Estimated by a model fitted to DFT

We ran ML-estimated r2SCAN+rVV10 on Cs2SnCl6(100) (Fm-3m) on top of SrO2(001) (I4/mmm) and found that its work of separation per unit area is 0.19 J/m2.

We ran ML-estimated r2SCAN+rVV10 on Cu2HgSiTe4(001) (I-42m) on top of BaO(100) (Fm-3m) and found that its work of separation per unit area is 0.63 J/m2.

When CuI(111)A (F-43m) on top of InSe(0001) (P63/mmc) is calculated with ML-estimated r2SCAN+rVV10, the work of separation per unit area is 0.27 J/m2.

We ran ML-estimated r2SCAN+rVV10 on R-3m NaInSe2(01-12) on P-3m1 Li2CeP2(0001) and found that its work of separation per unit area is 0.38 J/m2.

We ran ML-estimated r2SCAN+rVV10 on HfSi2(021) (Cmcm) on top of Co(110) (Fm-3m) and found that its work of separation per unit area is 4.31 J/m2.

When TbPO4(110) (I41/amd) on top of CuInO2(01-12) (R-3m) is calculated with ML-estimated r2SCAN+rVV10, the work of separation per unit area is 0.88 J/m2.

We ran ML-estimated r2SCAN+rVV10 on a Ce(111)/Sr-terminated SrSnO3(010) stack (remark: this method failed a lab check: a work of adhesion's change between two substrates) and found that its interface separation energy is 1.54 J/m2.

We ran ML-estimated r2SCAN+rVV10 on C2/m TaSb2(10-1) on P6/mmm SrPd5(0001) and found that its work of separation per unit area is 2.75 J/m2.

We ran ML-estimated r2SCAN+rVV10 on GeSb2Te4(0001) (R-3m) on top of Se(10-10) (P3121) and found that its work of separation per unit area is 0.23 J/m2.

When I4/mcm Zr2Ni(211) on R-3m Ba2NF(01-12) is calculated with ML-estimated r2SCAN+rVV10 (remark: this method failed a lab check: work of separation), the work of separation per unit area is 0.98 J/m2.

We ran ML-estimated r2SCAN+rVV10 on P63/mmc La(0001) on P312 SrGeTeO6(0001) (remark: this method failed a lab check: work of separation) and found that its work of separation per unit area is 1.36 J/m2.

When Cmc21 Si2N2O(110) on Pmc21 AlGaN2(010) [wurtzite (10-10)] is calculated with ML-estimated r2SCAN+rVV10, the work of separation per unit area is 1.77 J/m2.

We ran ML-estimated r2SCAN+rVV10 on Pb(001) on HfGeO4(001) (scheelite structure) (remark: this method failed a lab check: a work of adhesion's change between two substrates) and found that its interface separation energy is 0.44 J/m2.

When a V(110)/Ta-terminated tungsten carbide-type TaN(0001) stack is calculated with ML-estimated r2SCAN+rVV10 (remark: this method has passed no lab check, and failed one on pairs that react), the interface separation energy is 5.71 J/m2.

When P63/mcm Sc5Ge3(0001) on Fm-3m SrF2(111) is calculated with ML-estimated r2SCAN+rVV10 (remark: this method failed a lab check: work of separation), the work of separation per unit area is 0.83 J/m2.

We ran ML-estimated r2SCAN+rVV10 on NbPd3(001) (I4/mmm) on top of LaH2(110) (Fm-3m) and found that its work of separation per unit area is 2.23 J/m2.

We ran ML-estimated r2SCAN+rVV10 on CrB(111) (Cmcm) on top of Na(100) (Im-3m) and found that its work of separation per unit area is 1.34 J/m2.

When MgF2(110) (P42/mnm) on top of InVO4(010) (Cmcm) is calculated with ML-estimated r2SCAN+rVV10, the work of separation per unit area is 0.63 J/m2.

When Y2C(0001) (R-3m) on top of NaN3(11-20) (R-3m) is calculated with ML-estimated r2SCAN+rVV10 (remark: this method failed a lab check: work of separation), the work of separation per unit area is 0.72 J/m2.

When P6422 TaSi2(0001) on P4/mmm CuAu(110) is calculated with ML-estimated r2SCAN+rVV10, the work of separation per unit area is 3.14 J/m2.

When BaSnO3(100) (Pm-3m) on top of CuBr(100) (F-43m) is calculated with ML-estimated r2SCAN+rVV10, the work of separation per unit area is 0.86 J/m2.

When a Ni(111)/Mo-terminated SrMoO3(001) stack is calculated with ML-estimated r2SCAN+rVV10 (remark: this method has passed no lab check, and failed one on pairs that react), the interface separation energy is 2.48 J/m2.

When Zr3Al3C5(0001) (P63/mmc) on top of NbB(111) (Cmcm) is calculated with ML-estimated r2SCAN+rVV10, the work of separation per unit area is 3.38 J/m2.

We ran ML-estimated r2SCAN+rVV10 on Fe2B(101) (I4/mcm) on top of Zr5Al3C(10-10) (P63/mcm) and found that its work of separation per unit area is 3.52 J/m2.